CoK5O2S (space group I-42d) by ML-DFT-r2SCAN => effective mass (holes) 27.6 m₀
MnCoTl2O6 (space group R3) by ML-r²SCAN+U => effective mass (holes) 1.72 m₀
Ga3RhMg2 (space group R-3m) by ML-DFT-r2SCAN => enthalpy of formation -0.42 eV per atom
tin selenide (010) [Cmcm] with a hexagonal scandium oxysulfide (0001) overlayer by ML-r²SCAN+rVV10 with HSE06 band edges => valence band offset Ev(Sc2O2S) − Ev(SnSe) -1.67 eV
NiGaSi (space group Ima2) by ML-DFT-r2SCAN => G 63 GPa
W6TaKS14 (space group P-6) by ML-r²SCAN+rVV10 => G 22.4 GPa
Cu6Ca13Ba14Si6 (space group Pmm2) by ML-DFT-r2SCAN => bulk modulus 20.6 GPa
Ga5As3S3 (space group Pmm2), N on S's site by ML-DFT-HSE06 (remark: further charges may be stable) => acceptor ionization energy (0/-1) 0.23 eV